Machine-learning estimates, not calculations

estimated HSE06 predicts that the nearest-neighbour pair of the Y_Al substitutional defect and Fe at a site normally held by Al in α-Al2O3 (remark: shallow levels aren't counted) has a transition level above valence band (+2/+1) of 0.51 eV.
ML-estimated HSE06 gives Ta substituting for Hf beside a Nb atom occupying a Hf site in monoclinic HfO2 (remark: shallow levels aren't counted) a thermodynamic -1/-2 level above the valence band of 5.38 eV.